A fitted model's guesses

Ba₁₆HfSn₇O₃₂ [C2/m]
functional: ML-r2SCAN and HSE06
high-frequency dielectric constant: 3.8

Na₃NpO₄ [Fmmm]
functional: ML-HSE06
high-frequency dielectric constant: 3.2

LuY₁₅O₂₄ [C2]
functional: ML-r2SCAN
high-frequency dielectric constant: 3.8

FeP₃ [P-1]
functional: ML-HSEsol
high-frequency dielectric constant: 14

C₁₃H₉N₅O₂ [P-1]
functional: ML-r2SCAN
optical dielectric constant calculated with r2SCAN: 3.3

Cs2CoCl4 [Pnma]
functional: ML-HSE06
high-frequency dielectric constant: 2.6

C22H18Cl4O4 [C2/m]
functional: ML-r2SCAN
optical dielectric constant calculated with r2SCAN: 3.0

CaMgTiO₄ [Pnma]
functional: ML-HSE06
high-frequency dielectric constant: 3.2

Cs4K2Co3F15 [R-3c]
functional: ML-HSE06
high-frequency dielectric constant: 2.2

Rb₄MnBr₆ [R-3c]
functional: ML-r2SCAN and r2SCAN+rVV10
high-frequency dielectric constant: 2.8

Cd₈Te₇S [F-43m]
functional: ML-r2SCAN
optical dielectric constant calculated with r2SCAN: 7.4

KMnO₄ [Pnma]
functional: ML-r2SCAN
high-frequency dielectric constant: 3.0

Sn₃Sb₁₂S₁₄O₇ [P-3m1]
functional: ML-r2SCAN and r2SCAN+rVV10
high-frequency dielectric constant: 10

YAs₃O₉·3H₂O [P-6]
functional: ML-r2SCAN
high-frequency dielectric constant: 2.8

Ba₂CuGe₂O₇ [I2₁2₁2₁]
functional: ML-r2SCAN and HSE06
high-frequency dielectric constant: 3.1

Ca₇Sc₂O₁₀ [C2/m]
functional: ML-HSE06
high-frequency dielectric constant: 3.5